Surrogate-model predictions for possibly hypothetical materials (not calculations).

- magnesium scandium tin fluoride (MgSc3SnF13) (space group P2_1): ML-r2SCAN modulus of rigidity 30.2 GPa
- ordered Ba0.5Sr1.5Ge (space group Pmc2_1): ML-r2SCAN modulus of rigidity 16.8 GPa